Nb6Os7Ga16 (Fm-3m) by ML-DFT-r2SCAN → A^U 1.19
orthorhombic Ag₅Ba₆Cu₆La₅Sn₂ (No. 65) by ML-DFT-r2SCAN → r.m.s. Fermi speed 2.65 ×10⁵ m/s
monoclinic FeLiO₇V₂ (No. 5) by ML-r2SCAN+U → vibrational free energy F_vib at T = 600 K -38 meV/atom
orthorhombic EuO₃Si (No. 62) by ML-r2SCAN shifted to the HSE06 gap → direct-transition absorption onset at α = 10 × 10⁴ cm⁻¹ 3.11 eV